formula & symmetry & functional & static dielectric constant κ \\
\hline
SrCaBeSb2 & Cmc21 & ML-r²SCAN and r²SCAN+rVV10 & 16.2 \\
Pa(TeO3)Cl & Pnma & ML-r²SCAN & 15.7 \\
Ba2LaFe2O6F & P4/nmm & ML-r²SCAN+U+rVV10 and HSE06 & 21.5 \\
NaZnGe2O8 & P-1 & ML-r²SCAN & 8.0 \\
Na6Zn3Br4Cl8 & P63 & ML-r²SCAN and r²SCAN+rVV10 & 6.01 \\
Cs4CdAs14 & P21/c & ML-HSEsol & 8.6 \\
CaGeSi2O7 & C2 & ML-r²SCAN & 9.6 \\
Rb8C2I3Br3 & R-3m & ML-r²SCAN+rVV10 & 5.56 \\
BaLaAgSeO2 & Cmcm & ML-r²SCAN and r²SCAN+rVV10 & 17.7 \\
Cu3Ta2O8 & P-1 & ML-r²SCAN+U and HSE06 & 13.8 \\
RbAgCO3 & Ibca & ML-r²SCAN & 6.14 \\
YBiSe2F2 & P63/mmc & ML-r²SCAN & 37.1 \\
Ca2GeO4 & Pnma & ML-HSE06 & 7.8 \\
osmium tetrafluoride & I4/mmm & ML-r²SCAN and r²SCAN+rVV10 & 6.26 \\
barium selenite & P21/m & ML-r²SCAN+U and HSE06 & 10.9 \\
potassium copper fluoride & Pnma & ML-PBEsol+U & 7.2 \\
Ba2Sr3Zn7Sb6P2 & Pnma & ML-r²SCANh & 20.3 \\
Tl2Ti2O7 & P21/c & ML-r²SCAN & 21.9 \\
La3O4Br & Cmcm & ML-r²SCAN & 15.6 \\
LiAl7Se5S8 & P-42m & ML-r²SCAN & 7.1 \\
strontium orthogermanate & Fd-3m & ML-r²SCANh & 11.4 \\
Cd2TeS & P3m1 & ML-r²SCAN and r²SCAN+rVV10 & 10.1 \\
potassium niobate & R-3 & ML-r²SCAN & 12.7 \\
K5CrInGe4Se6S8 & I-4 & ML-r²SCAN+rVV10 & 8.5 \\